Output of a DFT surrogate for possibly hypothetical materials (not simulated directly)

(10-1) monoclinic BaHgGeS4 surface [P21/m] | ML-r2SCAN+rVV10 | surface energy γ 0.36 J m-2
CuSi gate on amorphous alumina, with 7 O/nm² at the interface | ML-r²SCAN (remark: a learned potential made the glass) | work per unit area to separate the interface without relaxation 2.76 J m-2
zinc selenide (001) contacted by niobium monoxide | ML-r2SCAN with HSE06 band edges (remark: this method failed a lab check) | Φ_Bn 1.25 eV
SnO2-In2O3-Ga2O3-Al2O3 glass (molar ratio 59.2:21.8:16.9:2.1) | ML-r2SCAN+rVV10 (remark: a learned potential made the glass) | Young's modulus E 121 GPa
K4CaF6 [I4/mcm] | ML-r2SCAN+rVV10 | hole effective mass m_p* 9.4 m_0
SiO2-Y2O3-SrO glass (molar ratio 71.2:22.7:6.1) | ML-r²SCAN (remark: a learned potential made the glass) | per-atom formation energy -3.28 eV/atom
lanthanum(001) on top of rock salt-type strontium oxide (001) | ML-r2SCAN+rVV10 (remark: this method failed a lab check) | work of separation (WoS) 0.90 J m-2
tetragonal ZrNi2Al5 [I4/mmm] | ML-r²SCAN | incompressibility 134 GPa
CaNb4VO12 [C2/c] | ML-r2SCAN+U | estimated band-gap energy 0.79 eV
La2O3-B2O3-SiO2-GeO2 glass (molar ratio 28:23.5:25.8:22.7) | ML-r2SCAN+rVV10 (remark: a learned potential made the glass) | Young's modulus E 69 GPa
tetragonal Sr3Si2SnAs6 [P4mm] | ML-HSE | estimated band-gap energy 0.05 eV
largely disordered Al3Be on amorphous ZrO2 | ML-r²SCAN (remark: a learned potential made the glass; this method failed a lab check) | effective work function 3.66 eV
monoclinic NiGaPbS4 [Cm] | ML-r²SCAN | average electron effective mass 2.28 m_0
ZnF2·2H2O [C2/m] | ML-r2SCAN+rVV10 | estimated band-gap energy 5.09 eV
Ta2O5-SiO2-MgO-Al2O3 glass (molar ratio 28.1:48.4:20.9:2.6) | ML-r²SCAN (remark: a learned potential made the glass) | per-atom formation energy -2.95 eV/atom
Ti4SiB6 [Cmmm] | ML-r²SCAN | elastic shear modulus 210 GPa